Estimated by a model fitted to DFT

We ran estimated HSE on the Be–La complex (Be_Hf–La_Hf) in monoclinic hafnia (space group P21/c) and found that its binding energy (positive if they attract) (Be_Hf(0) + La_Hf(-1) → Be_Hf–La_Hf(-1)) is 1.64 eV.